# A fitted model's guesses for materials that may not exist (not simulated directly)

When the Sr$_{3}$In$_{2}$O$_{6}$(001) surface (I4/mmm) (from the bulk band edges) is calculated with ML-HSE06, the E$_{vac}$ − E$_{VBM}$ is 5.23 eV.

When the (310) surface of IrAs3 (Im-3) (from the bulk band edges) is calculated with ML-r2SCAN, the E$_{vac}$ − E$_{VBM}$ is 4.36 eV.